formula & symmetry & case & functional & remark & result \\
\hline
Cd₂SbBr & I-42d, #122 & selenium-for-bromine substitution & an ML model of the study of a defect (r²SCAN+rVV10, against HSE06's band edges) & further charges may be stable & formation energy of the defect with the Fermi level at mid-gap, under growth conditions that favour it 0.48 eV \\
ordered BeTe₀.₅Se₀.₅ & I-42d, #122 & zinc-for-beryllium substitution, in the growth that favours it most & ML-r²SCAN with HSE06 band edges & further charges may be stable & defect formation enthalpy with the Fermi energy at midgap 0.19 eV \\
ordered BeSn₀.₅Si₀.₅As₂ & I-4, #82 & gallium-for-beryllium substitution, in the growth that favours it most & ML-r²SCAN with HSE06 band edges & further charges may be stable & defect formation enthalpy with the Fermi energy at midgap 0.32 eV \\
TeO₂ & Pbca, #61 & nitrogen-for-oxygen substitution, in the growth that favours it most & ML-r²SCAN+rVV10 with HSE06 band edges & further charges may be stable & defect formation enthalpy with the Fermi energy at midgap 3.04 eV \\
Ga₂SSe₂ & I4₁md, #109 & interstitial sulfur, in the growth that favours it most & ML-r²SCAN+rVV10 with HSE06 band edges & further charges may be stable & defect formation enthalpy with the Fermi energy at midgap 0.81 eV \\
CuSrTeF & P4/nmm, #129 & erbium-for-strontium substitution, in the growth that favours it most & ML-r²SCAN with HSE06 band edges & further charges may be stable & defect formation enthalpy with the Fermi energy at midgap 2.19 eV \\
Zn₃Se₂S & Cc, #9 & silver interstitial & an ML model of the study of a defect (r²SCAN+rVV10, against HSE06's band edges) & further charges may be stable & formation energy of the defect with the Fermi level at mid-gap, under growth conditions that favour it 1.89 eV \\
MgBaSi₂O₆ & C2/c, #15 & phosphorus-for-silicon substitution, in the growth that favours it most & ML-r²SCAN with HSE06 band edges & further charges may be stable & defect formation enthalpy with the Fermi energy at midgap 0.37 eV \\
Ba5Nb2Pt3Se9S4 & P-1 & Br on Se's site, in the growth that favours it most & ML-r²SCAN with HSE06 band edges & further charges may be stable & defect formation enthalpy with the Fermi energy at midgap 0.82 eV \\
Hf₇Ca₂O₁₆ & R-3, #148 & cobalt-for-hafnium substitution, in the growth that favours it most & ML-r²SCAN with HSE06 band edges & further charges may be stable & defect formation enthalpy with the Fermi energy at midgap 0.65 eV \\
Ga₂Ca₃N₄ & C2/c, #15 & promethium-for-calcium substitution, in the growth that favours it most & ML-r²SCAN with HSE06 band edges & further charges may be stable & defect formation enthalpy with the Fermi energy at midgap 0.69 eV \\
OsSe₂ & Pnnm, #58 & bromine interstitial & an ML model of the study of a defect (r²SCAN, against HSE06's band edges) & further charges may be stable & formation energy of the defect with the Fermi level at mid-gap, under growth conditions that favour it 5.37 eV \\